# Learned estimates of DFT results for real and hypothetical materials (not calculations)

| Crystal | Symmetry | Case | Method | Remark | Result |
|---|---|---|---|---|---|
| Pr3ZrSc4Ge8 | P2_1/m | - | ML-r2SCAN meta-GGA | - | intrinsic resistivity at 300 K 61 μΩ-cm |
| HfMgTi2Zn4Sb2Pt2 | I-42d | (110) face | ML-RPBE | - | E_ads of N2 (RPBE) -1.3 eV |
| HfCo3Si2 | P-62m | - | ML-r2SCAN meta-GGA | - | predicted energy band gap 0.0 eV |
| barium hexafluoroantimonate (BaSb2F12) | P-1 | Si atom occupying a Sb lattice site | ML-DD-RSH-CAM | further charges may be stable | (-1/0) charge transition level above the VBM 5.5 eV |